Sr4La3Y3S18Cl [P4/mmm] by ML-r²SCAN -> resistivity times mean free path 56.8 ×10⁻¹⁶ Ω m²
tetragonal TaY [P4/nmm] by ML-r²SCAN -> resistivity times mean free path 16.2 ×10⁻¹⁶ Ω m²
tetragonal Nb₅O₉Sr₂ [P4/mmm] by ML-r²SCAN -> resistivity times mean free path 29.3 ×10⁻¹⁶ Ω m²
hexagonal PdSnZr [P6̄2m] by ML-r²SCAN -> resistivity times mean free path 56.0 ×10⁻¹⁶ Ω m²
orthorhombic Co₆HfZn₅ [Cmmm] by ML-r²SCAN -> resistivity times mean free path 18.6 ×10⁻¹⁶ Ω m²
trigonal Hf₂InS₆Zr [P3̄1m] by ML-r2SCAN+rVV10 -> resistivity times mean free path 39.5 ×10⁻¹⁶ Ω m²
orthorhombic Fe₅MgZn₆ [Immm] by ML-r²SCAN -> resistivity times mean free path 14.6 ×10⁻¹⁶ Ω m²
hexagonal BOs₂ [P6₃/mmc] by ML-r²SCAN -> resistivity times mean free path 7.5 ×10⁻¹⁶ Ω m²
tetragonal Br₇I₇In₄Rb₆ [I4/mmm] by ML-r2SCAN+rVV10 -> resistivity times mean free path 84 ×10⁻¹⁶ Ω m²
monoclinic B₄Rh₅Sc₂ [C2/m] by ML-r²SCAN -> resistivity times mean free path 20.2 ×10⁻¹⁶ Ω m²
Co4InSn [F-43m] by ML-r²SCAN -> resistivity times mean free path 9.3 ×10⁻¹⁶ Ω m²
orthorhombic Ag₂Al₂Ba₅In₄Mg₅ [Immm] by ML-r²SCAN -> resistivity times mean free path 33.7 ×10⁻¹⁶ Ω m²
orthorhombic AgBa₄Zn₃ [Pmm2] by ML-r²SCAN -> resistivity times mean free path 24.4 ×10⁻¹⁶ Ω m²
rhombohedral Ge₃SSe₄Y₈ [R3̄m] by ML-r2SCAN+rVV10 -> resistivity times mean free path 28.3 ×10⁻¹⁶ Ω m²
Fe2(PtO4)3 [R-3c] by ML-r2SCAN+U -> resistivity times mean free path 59.8 ×10⁻¹⁶ Ω m²
orthorhombic Co₆FeNi₅ [Immm] by ML-r²SCAN -> resistivity times mean free path 8.1 ×10⁻¹⁶ Ω m²